Estimates, from a fitted model

# ML-estimated band gap [electronvolts]; ML-estimated volume per atom [Å³]; ML-estimated melting point [kelvin]
Hg3Te4Se2: 1.09, 29.7, 733
Li3NbSe4: 2.66, 26.4, 917
RbNb2.7Ta0.3Te2O12: 3.50, 15.15, 1331
Ba3As5NO14: 4.21, 15.96, 1210
Pr3MoO6Cl3: 3.05, 15.99, 1592
HfEr2O5: 5.28, 13.92, 2673
Al1.6Ga0.4O3: 7.46, 9.14, 2087
Zn0.16Cd0.84S: 2.57, 24.2, 1590
Eu1.464Ba0.366Ta15O32: 0.36, 12.37, 2075
CaHf2EuO6: 2.65, 13.22, 2435
Cd0.94Be0.06Te: 1.65, 32.6, 1239
YGaSeO2: 2.63, 16.48, 1751
Sc0.36Al0.64N: 4.51, 11.22, 2312
CsCeCdS3: 2.67, 29.9, 1502
CsBa12Ca2Sb9O13: 1.10, 26.8, 1542
Dy2S2.85Se0.15: 2.67, 22.5, 1892
Sr2SnSe3: 1.80, 29.3, 1409
ScPSe4: 1.56, 25.1, 1073
Tl1.85Na0.15S3: 1.76, 26.0, 683
Cs4Ba3Ho6Hg6Se20: 2.32, 30.0, 1324
GeSe1.96Sn0.04O6 (space group P21/c): 5.13, 13.99, 917
Ga2Sn2Se5: 1.55, 26.2, 948
Sn6Te10Pb: 0.26, 31.8, 799
Se0.8O0.2: 2.03, 25.0, 473